Output of a DFT surrogate (not first-principles results):

Calculations on monoclinic La<sub>2</sub>TeS<sub>2</sub> (space group C2/m, No. 12) with ML-r2SCAN yield a modulus of rigidity of 21.3 GPa.

With ML-r²SCAN+rVV10, we obtain for single-layer MoSi<sub>2</sub>N<sub>4</sub> on a Ti<sub>3</sub>C<sub>2</sub>Cl<sub>2</sub> electrode an unrelaxed work of adhesion of 0.29 J/m².

Calculations on the monoclinic Sc<sub>2</sub>Hf<sub>5</sub>Zr<sub>5</sub> (110) surface (space group C2/m, No. 12) with ML-r2SCAN yield a γ<sub>surf</sub> of 1.77 J/m².

With ML-r2SCAN, we obtain for the rhombohedral Nd<sub>2</sub>SH (10-14) surface (space group R-3m, No. 166) a γ<sub>surf</sub> of 0.72 J/m².

Calculations on single-layer SnSe on a Pb (111) electrode with ML-r²SCAN+rVV10 with HSE06 band edges (remark: this method failed a lab check) yield a Schottky barrier height for electrons of 0.59 eV.

With ML-r²SCAN+rVV10, we obtain for a monoclinic CuAl (112̄)/orthorhombic LaCrO₃ (100) junction (remark: this method failed a lab check) an ideal work of separation of 1.83 J/m².

With ML-HSE06, we obtain for the O vacancy in monoclinic AuO (space group P2<sub>1</sub>/c, No. 14) (remark: further charges may be stable) a trap level E<sub>t</sub> − E<sub>v</sub> (+1/0) of 0.14 eV.

With ML-HSE06, we obtain for tetragonal GeBi<sub>4</sub>AuSe<sub>3</sub> (space group P4mm, No. 99) an estimated VBM–CBM gap of 0.00 eV.